{"compound": "Ce2Ni12Se7", "space_group": "P-6", "method": "ML-DFT-r2SCAN", "E_form [eV atom⁻¹]": -0.54}
{"compound": "orthorhombic BaPbSiO4", "space_group": "P212121", "method": "ML-DFT-r2SCAN", "effective mass of holes [mₑ]": 3.3}
{"compound": "P-31m Ta2N(11-2-1) on Pm-3m ZrRu(111)", "method": "ML-r²SCAN+rVV10", "remark": "this method failed a lab check", "work of separation [J/m^2]": 4.53}
{"compound": "zircon-type ZrSiO4(100)/emplectite BiCuS2(001)", "method": "ML-r²SCAN+rVV10", "remark": "this method failed a lab check", "work of separation [J/m^2]": 0.56}
{"compound": "C(111) (diamond type) with a W(110) overlayer", "method": "ML-r²SCAN+rVV10", "remark": "this method failed a lab check", "work of separation [J/m^2]": 2.99}
{"compound": "Al", "space_group": "Fm-3m", "system": "dilute Ge solute", "method": "ML-DFT-r2SCAN", "solution enthalpy referenced to the pure solute element [eV]": 0.68}
{"compound": "hexagonal cadmium(II) sulfide", "space_group": "P63mc", "system": "P(S)", "method": "ML-r²SCAN with HSE06 band edges", "remark": "further charges may be stable", "acceptor level (0/1-) above Ev [eV]": 0.93}
{"compound": "β-Al1.25In0.5Ga0.25O3/β-Al1.25Ga0.75O3 heterostructure, (−201) orientation, at the in-plane lattice constant of β-AlIn0.25Ga0.75O3", "method": "an ML model of a dielectric-dependent hybrid + SOC", "remark": "this method failed a lab check", "conduction band discontinuity ΔEc (positive if higher in β-Al1.25Ga0.75O3) [eV]": 0.42}